Surrogate-model predictions

- MAX-phase Ti2AlN (10-10)/tetragonal YPO4 (100): ML-predicted r2SCAN+rVV10 (remark: this method failed a lab check: work of separation) work of separation 0.63 J/m²
- monoclinic ZrSe3 (001)/hexagonal ZnO (11-20): ML-predicted r2SCAN+rVV10 work of separation 0.45 J/m²
- pyrite-type PdSb2 (111)/cubic MgPd (111): ML-predicted r2SCAN+rVV10 work of separation 2.97 J/m²
- cubic YSb (100)/trigonal HfS2 (0001): ML-predicted r2SCAN+rVV10 (remark: this method failed a lab check: work of separation) work of separation 0.43 J/m²
- cubic TmAu (111)/hexagonal BN (0001): ML-predicted r2SCAN+rVV10 (remark: this method failed a lab check: work of separation) work of separation 0.63 J/m²
- orthorhombic CaNb2O4 (010)/rhombohedral CuInO2 (01-12): ML-predicted r2SCAN+rVV10 work of separation 1.3 J/m²
- Pt(001) on RuB2(110) (ruthenium diboride structure): ML-predicted r2SCAN+rVV10 (remark: this method has passed no lab check, and failed one on pairs that react) work of separation 4.7 J/m²
- R-3 ZnTiO3(10-14) on Pca21 ZrO2(100): ML-predicted r2SCAN+rVV10 work of separation 1.47 J/m²
- tetragonal V3B2 (201)/cubic Li2S (110): ML-predicted r2SCAN+rVV10 (remark: this method failed a lab check: work of separation) work of separation 1.62 J/m²
- CaCu5-type YCo5 (0001)/trigonal HfS2 (0001): ML-predicted r2SCAN+rVV10 (remark: this method failed a lab check: work of separation) work of separation 1.57 J/m²
- tetragonal AlInAs2 (001) [zincblende (100)]/orthorhombic Rh2S3 (100): ML-predicted r2SCAN+rVV10 work of separation 1.27 J/m²
- cubic VN (100)/cubic BaZrO3 (110): ML-predicted r2SCAN+rVV10 (remark: this method failed a lab check: work of separation) work of separation 1.14 J/m²
- Fe(110) on Nb2C(01−12) (anti-CdI2 structure): ML-predicted r2SCAN+rVV10 (remark: this method has passed no lab check, and failed one on pairs that react) work of separation 3.74 J/m²
- Fm-3m InTe(100) on I41/a HfGeO4(001): ML-predicted r2SCAN+rVV10 (remark: this method failed a lab check: work of separation) work of separation 0.36 J/m²
- fcc Pb (110)/monoclinic BiVO4 (010): ML-predicted r2SCAN+rVV10 (remark: this method failed a lab check: work of separation) work of separation 0.62 J/m²
- Fm-3m Al(110) on P6/mmm ZrB2(11-20): ML-predicted r2SCAN+rVV10 work of separation 3.1 J/m²
- tetragonal Ta5Si3 (101)/tetragonal K2HgO2 (110): ML-predicted r2SCAN+rVV10 (remark: this method failed a lab check: work of separation) work of separation 2.68 J/m²
- rutile IrO2 (100)/half-Heusler TmNiSb (110): ML-predicted r2SCAN+rVV10 (remark: this method failed a lab check: work of separation) work of separation 3.45 J/m²
- Fm-3m Yb(110) on Fd-3m ZrW2(111): ML-predicted r2SCAN+rVV10 work of separation 2.39 J/m²
- P63/mmc Pt2B(0001) on Pnma GeSe(100): ML-predicted r2SCAN+rVV10 (remark: this method failed a lab check: work of separation) work of separation 1.57 J/m²
- bcc Mo (110)/1T-PdTe2 (0001): ML-predicted r2SCAN+rVV10 work of separation 2.56 J/m²
- Fm-3m HfN(100) on P42/mnm V8N(100): ML-predicted r2SCAN+rVV10 work of separation 3.82 J/m²
- Fd-3m LiGa(100) on Pnma Nb2C(100): ML-predicted r2SCAN+rVV10 work of separation 2.92 J/m²
- rhombohedral Sb (0001)/cubic CeO2 (111): ML-predicted r2SCAN+rVV10 (remark: this method failed a lab check: work of separation) work of separation 0.37 J/m²